Machine-learning estimates, not calculations

ML-r2SCAN+rVV10 gives TiN (001) deposited on LaOBr (001) (remark: this method failed a lab check: a work of adhesion's change between two substrates) an ideal work of separation (W_sep) of 0.43 J m-2.
ML-r2SCAN+rVV10 predicts that Cmc21 Bi2GeO5(100) on Fm-3m PbTe(110) has a separation work of 0.48 J m-2.